ML-r²SCAN with HSE06 band edges predicts that a Sc/AlGaN₂(0001) stack (remark: this method failed a lab check) has an electron barrier of 1.55 eV.
ML-HSE06+SOC predicts that the ZnCdS (Zn fraction 0.4375)/GaAs heterojunction (substrate: Ge(001)) (remark: this method failed a lab check) has a hole barrier from the first layer into the second of -1.46 eV.
an ML model of the study of adsorption in HSE06 (starting from r²SCAN's structures) gives the (22-43) surface of TiGe₂ (#180) an adsorption energy of Cl by HSE06 of -1.77 eV.
ML-r²SCAN+rVV10 predicts that Bi2MgTe4 (P2/c) (remark: without LO-TO splitting) has a highest zone-center phonon of 212 cm⁻¹.
ML-RPBE predicts that the (010) surface of VAg₂Au₈ (#2) has an adsorption energy of S by RPBE of -0.33 eV.
ML-PBE0 gives SrCoScO₄ (#62) an estimated band gap of 4.27 eV.
ML-DFT-HSE06 predicts that substitutional Cl on the O site (Cl_O) in Al₂Sn(BO₃)₂F₂ (#141) (remark: further charges may be stable) has a transition level above valence band (0/-1) of 3.86 eV.
ML-DFT-HSE06 gives substitutional F on the S site (F_S) in ordered W₀.₅Mo₀.₅S₂ (#38) (remark: further charges may be stable) a transition level above valence band (+1/0) of 0.67 eV.
ML-DFT-HSE06 gives a neutral O-site vacancy (V_O) in HfGe₇O₁₆ (#47) (O-rich) a formation energy of 4.72 eV.
ML-r²SCAN+rVV10 gives the Ga–In antisite pair in ordered In₀.₅Ga₀.₅As (#115) (charge: 0) an energy to exchange two nearby atoms of -0.10 eV.
ML-DFT-r2SCAN gives a neutral S-site vacancy (V_S) in Na₃Bi₂PuS₆ (#12) (S-rich) a formation energy of 2.82 eV.
ML-r²SCAN+rVV10 gives CuZn(110) on top of LaScO₃(010) (orthorhombic perovskite structure) (remark: this method failed a lab check) a work of separation of 1.31 J/m².
ML-DFT-r2SCAN predicts that the (111) surface of CsCl-type PrCd has a work function of 3.03 eV.
ML-r²SCAN+rVV10 gives the (112) surface of Sc₄Ag₃Au (#123) a work function of 3.67 eV.
ML-DFT-r2SCAN gives the Cu host with Tc solute at T = 700 K a free energy of segregation to grain boundaries of -0.30 eV.
ML-DFT-r2SCAN predicts that Ca3Ga2N4 (C2/m) (temperature: 300) has a mean lattice thermal conductivity with one isotope of each element at 300 K by the Boltzmann equation in r2SCAN of 10.2 W/(m K).
ML-DFT-r2SCAN gives Y₃Cs₄ (#220) a phonon-limited resistivity at 300 K of 97 μΩ cm.
ML-r²SCAN+rVV10 predicts that P63/mmc Zr(10-11) on P4/nmm Bi2OS2(001) (remark: this method failed a lab check) has a work of separation of 3.20 J/m².
ML-r²SCAN+rVV10 gives In(101) on KTaO3(110) (cubic perovskite structure) (remark: this method failed a lab check) a work of separation of 0.51 J/m².
ML-DFT-r2SCAN gives Ti2PoO6 (R3) an estimated band gap of 2.81 eV.
an ML model of the study of a defect (r²SCAN, against HSE06's band edges, with one trapped carrier's self-interaction removed) gives interstitial H in Zn16S17 (C2) (remark: further charges may be stable) a defect's formation energy in mid-gap, under the growth that favours it of 1.66 eV.
ML-DFT-r2SCAN predicts that the (0001) surface of MgZn₂As₂ (#164) (from the bulk band edges) has an ionization energy of 4.39 eV.
ML-DFT-r2SCAN gives NaY₂Mg₄Hg₂ (#6) a plasma frequency of 3.33 eV.
ML-r²SCAN+rVV10 predicts that amorphous Ta–Sb–Se (47 at.% Ta, 7 at.% Sb and 46 at.% Se) (remark: a learned potential made the glass) has a density of 9.86 g/cm³.